Surrogate-model predictions

Compound, Functional, Remark, Work of separation [J/m²]
cubic ZrMo2(111)/cubic Fe(110) interface, ML-r2SCAN+rVV10, -, 5.18
cubic TiRu(110)/marcasite-type NiSb2(101) interface, ML-r2SCAN+rVV10, -, 2.67
tetragonal CoPt(100)/rhombohedral AgInO2(11-20) interface, ML-r2SCAN+rVV10, this method failed a lab check: work of separation, 2.14
TiSi2(010) (Cmcm)/C15 ScNi2(111) interface, ML-r2SCAN+rVV10, -, 4.24